Estimates, from a fitted model

For each compound: ML-estimated E_g [eV]; ML-estimated thermal conductivity [W/(cm K)]; ML-estimated enthalpy of formation ΔH_f [eV/atom]; ML-estimated atomic volume [Å³]
Ag2Nb3.25Ta0.75O11 | 3.03 0.0113 -2.41 12.30
Cu1.16Ag1.84PS4 | 2.44 0.00438 -0.33 19.74
CdAg2SiS4 | 2.72 0.0056 -0.57 21.9
CdAg2(VS3)2 | 0.81 0.0064 -0.66 19.79
NaGaS2 | 3.55 0.0350 -1.18 22.3
Cr(SiP)3 | 0.87 0.061 -0.29 16.34
Cs0.9Rb0.1Te2O6 | 1.33 0.0266 -1.34 15.59
Mo0.08W0.92S2 [P6_3/mmc] | 2.06 0.92 -0.91 17.71